Estimates for ideal, clean interfaces

hexagonal Nb2AlC (0001) on tetragonal Cu2HgGeS4 (001); ML-estimated r2SCAN+rVV10 (remark: this method failed a lab check: work of separation); W_sep 3.6 J/m²
film of Hf (0001) on TiB (210); ML-estimated r2SCAN+rVV10 (remark: this method has passed no lab check, and failed one on pairs that react); W_sep 3.94 J/m²
Cmcm TaB(010) on Fd-3m Gd2Ti2O7(100); ML-estimated r2SCAN+rVV10 (remark: this method failed a lab check: work of separation); W_sep 2.18 J/m²
Cmcm ZrSi2(010) on P3121 Te(10-10); ML-estimated r2SCAN+rVV10 (remark: this method failed a lab check: work of separation); W_sep 2.34 J/m²